# Predictions of a model fitted to DFT for real and hypothetical materials (not first-principles results)

PtZn/Al₂O₃ interface by ML-r²SCAN (remark: a learned potential made the glass) => unrelaxed Wad 1.25 J/m²
largely disordered LaNi/Al₂O₃ interface by ML-r²SCAN (remark: a learned potential made the glass) => unrelaxed Wad 3.37 J/m²
crystalline Ta₃Nb/HfO₂ interface by ML-r²SCAN (remark: a learned potential made the glass) => unrelaxed Wad 3.24 J/m²
largely disordered LaSr/HfSiO₄ interface, with 7 interfacial O atoms per nm² by ML-r²SCAN (remark: a learned potential made the glass) => unrelaxed Wad 2.71 J/m²
CoGa/ZrO₂ interface by ML-r²SCAN (remark: a learned potential made the glass) => unrelaxed Wad 1.01 J/m²
crystalline Zr₃AlC₄/Al₂O₃ interface by ML-r²SCAN (remark: a learned potential made the glass) => unrelaxed Wad 2.93 J/m²
Hf3Ta on amorphous ZrO2 by ML-r²SCAN (remark: a learned potential made the glass) => unrelaxed Wad 4.48 J/m²
crystalline WZrN₂/ZrO₂ interface by ML-r²SCAN (remark: a learned potential made the glass) => unrelaxed Wad 1.66 J/m²
ZrV on amorphous HfSiO4 by ML-r²SCAN (remark: a learned potential made the glass) => unrelaxed Wad 2.75 J/m²
Os/SiO₂ interface by ML-r²SCAN (remark: a learned potential made the glass) => unrelaxed Wad 0.82 J/m²
crystalline HfMoC2 on amorphous HfSiO4 with 4.5 O/nm² between them by ML-r²SCAN (remark: a learned potential made the glass) => unrelaxed Wad 2.14 J/m²
MoBa/Al₂O₃ interface by ML-r²SCAN (remark: a learned potential made the glass) => unrelaxed Wad 2.08 J/m²
Pd₃W/SiO₂ interface by ML-r²SCAN (remark: a learned potential made the glass) => unrelaxed Wad 0.32 J/m²
InSb/ZrO₂ interface by ML-r²SCAN (remark: a learned potential made the glass) => unrelaxed Wad 0.79 J/m²
crystalline Nb₃Ir/Al₂O₃ interface, with 7 interfacial O atoms per nm² by ML-r²SCAN (remark: a learned potential made the glass) => unrelaxed Wad 2.35 J/m²
Ta₃Zn/SiO₂ interface by ML-r²SCAN (remark: a learned potential made the glass) => unrelaxed Wad 1.32 J/m²